Surrogate-model predictions

ML-estimated r2SCAN+rVV10 run on Pt(111) on a KBr(110) (rock salt type) substrate (remark: this method failed a lab check: a work of adhesion's change between two substrates) finished: W_sep = 0.63 J/m^2
ML-estimated r2SCAN+rVV10 run on NaCl(100) [Fm3̄m] covered by Pd₇Se₂(101̄) [P2₁/c] (remark: this method failed a lab check: work of separation) finished: W_sep = 0.56 J/m^2
ML-estimated r2SCAN+rVV10 run on NaO(101̄0) [P6̄2m] covered by TaN(101̄0) [P6̄m2] (remark: this method failed a lab check: work of separation) finished: W_sep = 1.24 J/m^2
ML-estimated r2SCAN+rVV10 run on Bi(0001) on a LiCl(110) (rock salt type) substrate (remark: this method failed a lab check: a work of adhesion's change between two substrates) finished: W_sep = 0.21 J/m^2
ML-estimated r2SCAN+rVV10 run on RuAl(110) [Pm3̄m] covered by Os(0001) [P6₃/mmc] finished: W_sep = 5.52 J/m^2
ML-estimated r2SCAN+rVV10 run on P63mc BeO(10-10) on R-3m RbErO2(0001) finished: W_sep = 0.19 J/m^2
ML-estimated r2SCAN+rVV10 run on Fm-3m ZrN(100) on C2/m Sr2Ru3O10(100) finished: W_sep = 3.06 J/m^2
ML-estimated r2SCAN+rVV10 run on GeO₂(100) [P4₂/mnm] covered by GdSb(100) [Fm3̄m] (remark: this method failed a lab check: work of separation) finished: W_sep = 1.26 J/m^2